1. film of TiAl(101) on ZnAl2O4(001) (spinel structure): ML-r²SCAN+rVV10 with HSE06 band edges Ec − EF at the interface 1.87 eV